Machine-learning estimates for materials that may not exist:

Within ML-r2SCAN meta-GGA, Rh2P in contact with InAs(001) is found to have an interface energy of 1.0 J m⁻².
Within ML-r2SCAN meta-GGA, ZrB2 in contact with CdSe(000-1) is found to have an interface energy of 0.7 J m⁻².
PtCoO2 in contact with InGaP2(110) was studied in ML-r2SCAN meta-GGA, where its interface energy equals -1.7 J m⁻².
Within ML-r2SCAN meta-GGA, Hf2Ga in contact with β-Ga2O3(100) is found to have an interface energy of -2.7 J m⁻².
W2B in contact with GaN(0001) was studied in ML-r2SCAN meta-GGA, where its interface energy equals 2.6 J m⁻².
TiIr3 in contact with CdZnTe2(001) was studied in ML-r2SCAN meta-GGA, where its interface energy equals 1.1 J m⁻².
Within ML-r2SCAN meta-GGA, Ho in contact with AlGaSb2(110) is found to have an interface energy of -2.1 J m⁻².
LaSn3 in contact with Cd2SeTe(001) was studied in ML-r2SCAN meta-GGA, where its interface energy equals -0.5 J m⁻².
Within ML-r2SCAN meta-GGA, V2C in contact with Si(110) is found to have an interface energy of 1.3 J m⁻².
Within ML-r2SCAN meta-GGA, RhSi in contact with Cd2SeTe(001) is found to have an interface energy of 1.3 J m⁻².
Within ML-r2SCAN meta-GGA, VRh3 on CdS(000-1) is found to have an interface energy of 0.7 J m⁻².
ZrW2 in contact with CdZnTe2(001) was studied in ML-r2SCAN meta-GGA, where its interface energy equals 0.7 J m⁻².